Crystal, Symmetry, Functional, Predicted least direct gap with spin-orbit coupling [eV]
Ca3 Hf1 Na2 O12 Te2, "Pbca, orthorhombic", ML-HSE06, 5.0